Surrogate-model predictions

formula & symmetry & system & method & remark & result \\
\hline
wurtzite AlN & - & N-vacancy-assisted migration of N-site Cl, charge state -1 & ML-estimated HSE06 & - & migration barrier 4.99 eV \\
monoclinic O2Zr & - & N_i-P_O & surrogate HSE06 & shallow levels aren't counted & (+2/+1) charge transition level above the VBM 2.92 eV \\
HfO2 & Pca2_1, no. 29 & Ni_i-As_O & ML-estimated HSE06 & shallow levels aren't counted & (+1/0) charge transition level above the VBM 2.71 eV \\
4H-SiC & P63mc & Sc on C's site next to interstitial Na & surrogate HSE06 & - & pair binding energy for neutral defects (positive = bound) 2.54 eV \\
α-Al2O3 & R-3c, no. 167 & Nb_Al-Nb_Al & ML-predicted HSE06 & - & pair binding energy for Fermi level at the conduction band minimum (positive = bound) 0.82 eV \\
wurtzite GaN & - & Zr_Ga-As_N & ML-HSE06 & shallow levels aren't counted & (+2/+1) charge transition level above the VBM 0.03 eV \\
ordered ferroelectric Hf0.5Zr0.5O2 & - & Cu interstitial migration, charge state 0 & ML-estimated r2SCAN & - & migration barrier 1.21 eV \\
cubic O3Y2 & - & Zn_Y-Hf_Y & ML-predicted HSE06 & - & pair binding energy for Fermi level at the conduction band minimum (positive = bound) 0.27 eV \\